# Machine-learning estimates for materials that may not exist

amorphous Ta0.8Tb0.2O2.3 on 4H-SiC by ML-r2SCAN with hybrid band edges (remark: a learned potential made the glass; this method failed a lab check; 4f levels left out) => conduction band discontinuity (Ta0.8Tb0.2O2.3 relative to 4H-SiC) 0.3 eV
HgMg2S2Se [Cmc21], F on S's site, in the growth that favours it most by ML-r2SCAN+rVV10 with HSE06 band edges (remark: further charges may be stable) => formation energy (E_F = E_g/2) 1.1 eV
RuAs2(101) [Pnnm], from the bulk band edges by ML-HSE06 => ionization energy 5.1 eV
Fe3Rh4 [I4/mmm], (110) surface by ML-r2SCAN => r²SCAN ΔE_ads(H) -0.6 eV
GaInTl2Cl4 [P2/m] by ML-r2SCAN+rVV10 => valence-band hole effective mass 0.4 m_0
GeO [Pca21], In on Ge's site by ML-HSE06 (remark: further charges may be stable) => ε(−1/0) − E_v 0.9 eV
Cd4Te3S [R3m], antisite tellurium on the cadmium sublattice by ML-r2SCAN+rVV10 with HSE06 band edges (remark: further charges may be stable) => ε(−1/0) − E_v 1.0 eV
K3Ca2PaTe6 [P1] by ML-r2SCAN => ε_∞ (r2SCAN) 5.5
monolayer α-In2Se3 (octahedral indium down) in contact with titanium nitride (110) by ML-r2SCAN+rVV10 => work of adhesion W_adh for rigid separation 3.1 J m-2
Zr2ScN3(103) [Immm] by ML-r2SCAN+rVV10 => vacuum work function 2.1 eV
Ga3Fe5MnW2Ti [I-4m2], neutral iron-site vacancy, Fe-rich by ML-r2SCAN => energy of formation 1.0 eV
Cu3Li5O6(1-32) [P1] by ML-r2SCAN => ionization energy 4.2 eV
La2NiMnO6 [C2/m] by ML-r2SCAN+U => electron band mass 1.1 m_0
Cu [P6_3/mmc], isolated Si impurity by ML-r2SCAN => heat of solution with respect to the pure elemental solute -0.2 eV
monolayer antimony telluride in contact with Ta2Se by ML-r2SCAN+rVV10 with HSE06 band edges (remark: this method failed a lab check) => electron Schottky barrier -0.3 eV
I41/a SrWO4(101) on I-42d CuAlS2(101) by ML-r2SCAN+rVV10 (remark: this method failed a lab check) => W_sep 0.8 J m-2